Predictions of a model fitted to DFT (not first-principles results):

interface between gadolinium disilicide and β-Ga2O3 (100) | ML-r2SCAN with HSE06 band edges (remark: this method failed a lab check; 4f levels left out) | electron injection barrier: 0.15 eV
antimony telluride monolayer on a hafnium ditelluride electrode | ML-r2SCAN+rVV10 | unrelaxed separation energy per unit area: 0.25 J/m2